Sc3Si2GePt15 [P4/nmm] by ML-r2SCAN => modulus of rigidity (G) 86 GPa